Wherever a method is named below, the value is a machine-learned estimate of what it would give, not a calculation or measurement. Some random noise has been added.

We report the ML-predicted HSE06 pair binding energy (neutral defects, energy released on pairing) for an Ag–Zr defect pair (Ag_i–Zr_i) in rutile TiO2 as -0.15 eV.
The ML-predicted HSE06 functional places the binding energy Eb for neutral pair from neutral constituents (positive means attraction) for S on O's site next to interstitial Mn in HfSiO4 (I41/amd) at about 0.5 eV.
Entry for a vacancy of Ti next to Ag on Sr's site in tetragonal SrTiO3 (I4/mcm): ML-predicted HSE06 binding energy E_b (neutral pair from neutral constituents, energy released on pairing) = -0.4 eV.
For the (C_i + Bi_Ga) complex in gallium(III) arsenide, we find the ML-predicted HSE06 E_bind for neutral defects (> 0 is attractive) to be 0.8 eV.
Evaluating the pair binding energy (neutral charge states, negative if unbound) for Ti at a site normally held by Mo and one Ni atom adsorbed on the sheet on neighbouring sites in MoSe2 monolayer with ML-predicted HSE06 gives 1.8 eV.
The ML-predicted HSE06 binding energy Eb (neutral pair from neutral constituents, energy cost of separating the pair) for an As–Te defect pair (As_O–Te_O) in alpha-quartz SiO2 is 0.7 eV.
System: a Re_Zn-Ru_i pair in cubic zinc(II) sulfide; functional: ML-predicted HSE06; complex binding energy (positive = bound) for neutral defects: about 2.1 eV.
The ML-predicted HSE06 result for the Eb (isolated defects minus complex) for neutral pair from neutral constituents of a F-for-O substitution neighboring a Sr-for-Si substitution in alpha-quartz SiO2 (P3221, trigonal) is 7.4 eV.
The ML-predicted HSE06 number for the pair binding energy (energy released on pairing) for neutral pair from neutral constituents of the Cr-Ru pair (Cr(i)–Ru(i)) in GaAs (gallium arsenide) is 1.70 eV.
In this work, the binding energy (neutral pair from neutral constituents, positive = bound) for a complex of a titanium substitutional on boron and an interstitial chlorine atom in zinc-blende BN at the ML-predicted HSE06 level is about 3.8 eV.
Here the E_bind (positive if bound) for neutral pair from neutral constituents for the P-Si pair (P_Ti–Si_Ti) in tetragonal strontium titanium oxide (I4/mcm, no. 140) is given by ML-predicted HSE06 as 1.3 eV.
For a system consisting of Zn_i–Pt_Hf in zircon-type HfSiO4, the ML-predicted HSE06 binding energy for neutral defects (positive means attraction) is 7.2 eV.
Density functional theory with ML-predicted HSE06 puts the binding energy of the complex for neutral defects (energy cost of separating the pair) for Nb on Al's site next to interstitial S in rhombohedral LaAlO3 (R-3c) at about 4.4 eV.
If you need the pair binding energy for neutral pair from neutral constituents (energy released on pairing) for a vacancy of Zr next to interstitial Pt in monoclinic ZrO2 (P21/c), ML-predicted HSE06 gives 9.1 eV.
Within ML-predicted HSE06, the association energy (positive means attraction) for neutral pair from neutral constituents for the Fe_Zr–Ta_Zr pair in monoclinic ZrO₂ (P2₁/c, no. 14) comes to about 4.2 eV.
